Estimates, from a fitted model

Columns: ML-estimated mean atomic volume [Å³ per atom]; ML-estimated Young's modulus [GPa]; ML-estimated enthalpy of formation ΔH_f [eV/atom]; ML-estimated thermal conductivity [W/(m K)]; ML-estimated modulus of compression [GPa]
K2SiBr6 31, 16.2, -1.44, 0.54, 14
Nb2Cr4Br10O 25, 35.4, -1.11, 0.91, 25
CsGd2Tl0.3Ag2.7Se5 (No. 63) 27, 51, -1.26, 0.50, 40
Sr3Yb2TeO5 (No. 123) 18.1, 114, -3.19, 2.67, 90
NdGa3S6 (No. 11) 21, 73, -1.32, 1.18, 59
NaHoFeCuO4 12.0, 132, -2.25, 3.24, 120
Ce2Ga 28, 56, -0.46, 3.46, 40
Ba3Ge2SnO9 15.3, 137, -2.63, 3.04, 100
Pb2NBr3H12C5 13.7, 15.5, -0.16, 1.02, 13
CaSn(GeO3)3 13.4, 118, -2.20, 3.13, 120
LiLa2C3O9F 11.7, 98, -2.62, 1.86, 90
TaTl3 23, 75, 0.24, 11.0, 70
LiMnH3C3O6 10.9, 40.8, -1.29, 1.94, 35
Ba2Sr2O7F2 16.1, 77, -2.62, 1.43, 66
CaOsSe3 22, 69, -0.88, 1.56, 69
NaSmTiO4 12.8, 158, -3.26, 1.97, 120